Estimates, from a fitted model

ML-estimated thermal conductivity [W/(cm K)]:
Zn0.84Cd0.0016Be0.0384Mg0.12S is 0.0442
La3Cu3As4 is 0.0234
GeGaZnSb3 is 0.0461
YFeAl0.03Sb0.97 (F-43m, No. 216) is 0.0352
HgH2 is 0.0290
Sr6Ca3Cr2Sb10 is 0.0109
Ba0.46Sr0.54SnO3 (Pnma, No. 62) is 0.0346
Cu0.8Ni0.2Br is 0.0100
Cd0.8Sr0.2F2 is 0.0154
Al0.72B0.28N is 0.193
Sc4Ag12S13 is 0.0052
Ge7P is 0.057
LiScSe2 is 0.0261
YAgSe2 is 0.0100
BaSiSe3 (R-3, No. 148) is 0.0076
Ca1.004Mg0.982Fe0.0044Co0.0066Mn0.003C2O6 (R-3, No. 148) is 0.056
CaAsF7 is 0.0221
TbAsPt is 0.088
Cd4.9Mn0.1B3O9F is 0.0258
ZnBr is 0.0325
MgS3 is 0.0291
Zr0.94Y0.06O1.926 is 0.0426
I-42d MgSnSb2 is 0.0396
Ca7Os3 is 0.112
Cs0.4275Rb0.0225Ag0.5InTe2 is 0.00423
BeSiP2 is 0.65
CaBe2Sb2 is 0.073
Rb3Pt2I8Br3 is 0.0051
BaAl2S4 is 0.0195
DyV0.85Ta0.15O4 is 0.065
AgBiTeO is 0.0061
NiFBaBiS3 is 0.0086